Estimates for ideal, clean interfaces

Q: What does ML-r²SCAN+rVV10 give for the TiN(100) (Fm3̄m)/NbRu(101) (P4/mmm) interface?
A: The work of separation is 3.31 J/m^2.

Q: What does ML-r²SCAN+rVV10 give for a Zr(0001) coating on MoN-ended δ-MoN-structured MoN(112̄0) (remark: this method has passed no lab check, and failed one on pairs that react)?
A: The work of separation is 4.53 J/m^2.

Q: What does ML-r²SCAN+rVV10 give for Fd-3m LaPt2(100) on Pm-3m LaMg(110)?
A: The work of separation is 2.42 J/m^2.

Q: What does ML-r²SCAN+rVV10 give for the Ir₃Ge₇(100) (Im3̄m)/TbHg(100) (Pm3̄m) interface?
A: The work of separation is 3.3 J/m^2.